Calculated results with some random noise added

compound  space group  system  theory  remark  result
4H-SiC  -  Cl incorporated on the C sublattice neighboring Ti incorporated on the Si sublattice  approximate HSE06 hybrid DFT  -  E_bind ((Cl(C)–Ti(Si))^{•} from Cl(C)^{•} + Ti(Si)^{×}, positive if bound) 1.55 eV
In2O3  Ia-3  interstitial Hf diffusion, bixbyite, q=+4  approximate r2SCAN meta-GGA  In r2SCAN a form with the displaced host atom further from the guest, or the host further rearranged, lies up to 0.9 eV below the lowest compact form  migration barrier for 3D diffusion 1.61 eV
monoclinic HfO2  P21/c  Lu incorporated on the Hf sublattice neighboring N incorporated on the O sublattice  approximate HSE06 hybrid DFT  -  E_bind (neutral defects, positive if bound) 1.2 eV
HfZrO4  Pc  O self-interstitial neighboring the O self-interstitial, alloy with ordered site occupancy  approximate HSE06 hybrid DFT  the host may rearrange around O_i(+2)  E_bind ((O(i)–O(i))^{••} from O(i)^{×} + O(i)^{••}, positive if bound) 0.48 eV
beta-Ga2O3  C2/m  F incorporated on the O sublattice neighboring an O vacancy defect  approximate HSE06 hybrid DFT  -  E_bind (Fermi level at the host's own trapped hole's level, positive if bound) -0.5 eV
wurtzite ZnO  P63mc  F on O's site next to N on O's site  approximate HSE06 hybrid DFT  -  donor level (0/+1) above Ev 0.89 eV
wurtzite GaN  -  Fe incorporated on the Ga sublattice neighboring Mg incorporated on the Ga sublattice  approximate HSE06 hybrid DFT  -  E_bind ((Fe(Ga)–Mg(Ga))′ from Fe(Ga)^{×} + Mg(Ga)′, positive if bound) -0.11 eV
α-Al2O3  R-3c  Si incorporated on the Al sublattice neighboring Ti incorporated on the Al sublattice  approximate HSE06 hybrid DFT  -  double donor level (+1/+2) above Ev 3.95 eV